Formula, Space group, Theory, Result
Ba3Pd3Al, "Cmcm, orthorhombic", ML-r²SCAN, plasma frequency 2.44 eV
Ta2RuOs, "Fm-3m, cubic", "ML-r²SCAN+rVV10, from the Fermi surface", mean plasma frequency 5.66 eV
La2Mn3Ag12IrPt, "Cmm2, orthorhombic", ML-r²SCAN, plasma frequency 3.01 eV
Au3Ga2Bi2, "C2/m, monoclinic", ML-r²SCAN, plasma frequency 5.50 eV
VNi4Ru, "Cmcm, orthorhombic", ML-r²SCAN, plasma frequency 3.40 eV
Ca5PtIn2, "Pbam, orthorhombic", ML-r²SCAN, plasma frequency 2.46 eV
CrFeSi, "P21/m, monoclinic", ML-r²SCAN, plasma frequency 1.64 eV
Lu2Sc6Zn3Si2Pt13, "Pn-3m, cubic", ML-r²SCAN, plasma frequency 4.39 eV
La6NiMn5, "Immm, orthorhombic", ML-r²SCAN, plasma frequency 2.35 eV
Ba4Pd3Y8, "R-3m, rhombohedral", ML-r²SCAN+rVV10, plasma frequency 1.64 eV
Tb2Ni12As7, "Cmmm, orthorhombic", ML-r²SCAN, plasma frequency 2.48 eV
Li5Tc15H16, "Cmcm, orthorhombic", ML-r²SCAN+rVV10, plasma frequency 2.89 eV